# ML estimates (not calculations)

At the ML-r2SCAN+U level, Na3V7NiO20 (Cc) shows an estimated volumetric deformation potential of the energy gap of 1.84 eV.
According to ML-r²SCAN, Ca6MoAl (I4/mmm) has a ρλ of 27.7 ×10⁻¹⁶ Ω m².